| Formula | Symmetry | Case | Theory | Remark | Result |
|---|---|---|---|---|---|
| Al3BC3 | P6_3cm | - | ML-r²SCAN | - | estimated bandgap 2.03 eV |
| C2/c SnNb2O6(100) on Fm-3m Rb2S(111) | - | - | ML-r2SCAN+rVV10 with HSE06 band edges | - | valence band discontinuity ΔE_v (positive if higher in SnNb2O6) -0.28 eV |
| CaCrNbO6Y | Pc | substitutional phosphorus impurity at the chromium site, at the chemical potential limit most favorable to the defect | ML-r2SCAN with HSE06 band edges | further charges may be stable | defect formation energy at mid-gap 1.64 eV |
| CaZrSi6O15·2H2O | C2/m | - | ML-HSE | - | estimated bandgap 6.81 eV |
| interface between crystalline Mo3Ti and SiO2 | - | - | ML-r²SCAN | a learned potential made the glass | work of separation W_sep without relaxation 2.15 J m-2 |
| interface between V3Y and SiO2 | - | - | ML-r²SCAN | a learned potential made the glass; this method failed a lab check | effective metal work function 3.22 eV |
| amorphous Zn-H (28 at.% H, balance Zn, density 1.896 g/cm³) | - | - | ML-r²SCAN | a learned potential made the glass | zero-frequency dielectric constant 14.9 |
| AlGaAs2(001) covered by PtSn4 | - | - | ML-r²SCAN | - | interface energy E_int 0.71 J m-2 |
| inverse spinel O4SnZn2 | P4_122 | - | ML-HSE | - | estimated bandgap 3.28 eV |
| amorphous Sn60Ga26Zn14 oxide | - | - | ML-r2SCAN+rVV10 | a learned potential made the glass | energy of formation -1.79 eV/atom |
| LiScSeS | R3m | (0001) surface | ML-DFT-LDA | - | ionization potential 4.08 eV |
| CGaZn2(110) surface | P4 | - | ML-GGA-PBEsol | - | electron work function 4.15 eV |
| amorphous As32Sb7Se61 | - | - | ML-HSE | a learned potential made the glass | estimated energy gap excluding band tails 2.10 eV |
| In0.25Ga0.75N/ZnO on Cd0.1875Zn0.8125O(10−10) | - | - | ML-HSE06+SOC | this method failed a lab check | conduction band discontinuity ΔE_c (positive if higher in ZnO) 0.23 eV |
| ordered TaIrGe0.5Si0.5 | P-4m2 | temp. 300 K | ML-r²SCAN | - | lattice thermal conductivity κ_pure of isotopically pure material 32 W/m·K |
| HfN2Sr | P4/nmm | - | ML-r2SCAN+rVV10 | - | shear modulus 48.3 GPa |